Neural-network predictions for known or invented materials (not calculations):

[an ML model of the study of adsorption in HSE06+D4 (starting from r2SCAN's structures)] PdAuZn6 (112) surface [P4/mmm]: ΔE_ads(CO) at the HSE06-D4 level = -0.65 eV